Estimated by a model fitted to DFT

estimated HSE06 run on tetragonal ZrO2, interstitially diffusing Zn [+2] finished: migration barrier = 1.69 eV
ML-predicted HSE06 run on monoclinic HfO2, F on O's site next to interstitial C finished: energy gain upon F_O(+1) + C_i(-3) → F_O–C_i(-2) = 1.55 eV
estimated HSE06 run on alpha-Al2O3, P at an O site beside a Cl_O substitution finished: binding energy (positive if they attract) (Cl_O(+1) + P_O(-1) → Cl_O–P_O(0)) = 0.87 eV
ML-HSE06 run on CdTe, interstitial B atoms [-1], zinc-blende finished: energy barrier for diffusion (excluding formation) = 0.9 eV
ML-r2SCAN run on In2O3 (space group Ia-3), interstitial Zn diffusion, bixbyite, charge 0 finished: rate-limiting migration barrier = 0.68 eV
ML-HSE06 run on zinc-blende GaAs (space group F-43m), nearest-neighbour pair of P substituting for Ga and Si occupying one As site finished: binding energy (positive if they attract) (Fermi level at the valence band's top) = 1.07 eV
estimated r2SCAN run on rhombohedral YOF, Ta on Y moving with a neighbouring V_Y in charge state -1 finished: kinetic barrier to long-range diffusion = 3.47 eV
ML-HSE06 run on sinoite (Si2N2O), Mg_Si substitution next to phosphorus in place of one silicon atom finished: charge-conserving binding energy for Mg_Si(-2) + P_Si(+1) → Mg_Si–P_Si(-1) = 1.95 eV
estimated HSE06 run on zinc-blende InP, nearest-neighbor pair of a vacant P site and B substituting for In (remark: shallow levels aren't counted) finished: +3/+1 level relative to the VBM = 0.37 eV
ML-HSE06 run on Hf0.5Zr0.5O2 in hafnia's polar orthorhombic form, with Hf and Zr in alternate (001) planes, Ge_Hf-N_i complex finished: pair binding energy (Ge_Hf(-1) + N_i(-1) → Ge_Hf–N_i(-2)) = 0.42 eV
surrogate HSE06 run on fluorite CaF2, nearest-neighbour pair of a single Cl atom replacing F and Ba substituting for Ca finished: binding energy for all-neutral constituents = 0.35 eV
estimated HSE06 run on alpha-quartz SiO2 (space group P3221), H_i interstitial beside the oxygen vacancy finished: energy gain upon v_O(0) + H_i(0) → v_O–H_i(0) = 1.08 eV
ML-HSE06 run on quartz-type GeO2, S_O substitution paired with S at an O site (remark: shallow levels aren't counted) finished: charge transition level (+1/0) below the conduction band minimum = 3.21 eV
estimated HSE06 run on diamond (C), interstitial Be atom immediately neighbouring Ni at an interstitial site finished: energy lowering upon pairing, Be_i(0) + Ni_i(0) → Be_i–Ni_i(0) = 1.5 eV
estimated HSE06 run on zinc-blende SiGe, Ag replacing a Si atom paired with interstitial F, an ordered alloy (remark: shallow levels aren't counted) finished: ε(+1/0) above the valence band maximum = 0.14 eV
estimated r2SCAN run on La2O3, +2 state of the Te_O-V_O pair, hexagonal finished: hopping barrier for long-range diffusion = 2.15 eV
ML-estimated HSE06 run on 2H-WS2, Mg replacing a W atom next to a H interstitial finished: fixed-charge binding energy (q = 0) = 1.28 eV
estimated HSE06 run on rhombohedral LaAlO3, interstitial C paired with substitutional Be on the La site at nearest-neighbour distance finished: binding energy (positive if they attract) (Be_La(-1) + C_i(+4) → Be_La–C_i(+3)) = 3.31 eV
ML-estimated HSE06 run on cubic BN, O at a site normally held by N immediately neighbouring the As-on-B substitution (remark: shallow levels aren't counted) finished: +2/+1 level, VBM-referenced = 1.97 eV
ML-HSE06 run on wurtzite GaN (space group P63mc), one Cl atom in an interstitial position next to the S_N substitutional defect (remark: shallow levels aren't counted) finished: +1/0 level relative to the VBM = 1.96 eV
surrogate r2SCAN run on Si (space group Fd-3m), interstitial titanium diffusion, diamond-cubic, charge +2 finished: migration enthalpy = 1.52 eV
estimated HSE06 run on β-Si3N4 (space group P63/m), B on Si's site next to C on N's site finished: binding energy (attraction positive) for B_Si(-1) + C_N(0) → B_Si–C_N(-1) = 0.25 eV
ML-HSE06 run on fluorite CeO2, Ge on Ce's site next to interstitial Be (remark: shallow levels aren't counted) finished: E(+2/0) − E_VBM = 2.67 eV
ML-estimated r2SCAN run on SiC, In in interstitial configuration [+3], 3C finished: migration barrier = 3.26 eV